Surrogate-model predictions for possibly hypothetical materials (not simulated directly):

## Zr5Ge3/GaSb(110) Schottky contact
ML-r2SCAN results
interface energy E_int: 0.57 J/m^2

## TeO2-Ta2O5-GeO2 glass (molar ratio 81.3:9.9:8.8)
ML-r²SCAN+rVV10 results
remark: a learned potential made the glass
formation energy relative to the pure elements: -1.53 eV atom⁻¹

## In0.6875Al0.3125As/AlAs0.625Sb0.375 on GaAs(001)
ML-HSE06 with spin–orbit coupling results
remark: this method failed a lab check
VBM of In0.6875Al0.3125As relative to AlAs0.625Sb0.375: -0.07 eV

## triclinic Er4Rh2S3O18 (P1, triclinic), chlorine-for-oxygen substitution, defect formation energy minimized over growth conditions
ML-r²SCAN with HSE06 band edges results
remark: further charges may be stable
defect formation energy at mid-gap: 2.59 eV

## TaAl3/BP(110) Schottky contact
ML-r2SCAN results
interface energy E_int: 1.86 J/m^2

## La3Si/SiO2 gate stack
ML-r2SCAN results
remark: a learned potential made the glass; this method failed a lab check
effective metal work function: 3.06 eV

## Nb2O5-Al2O3-HfO2-MgO glass (molar ratio 25.2:18.7:31.7:24.5)
ML-r²SCAN+rVV10 results
remark: a learned potential made the glass
volumetric mass density: 5.33 g/cm3

## single-layer HfSe2 in contact with ZrC(100)
ML-r²SCAN+rVV10 with HSE06 band edges results
remark: this method failed a lab check
Schottky barrier Φ_n: 0.17 eV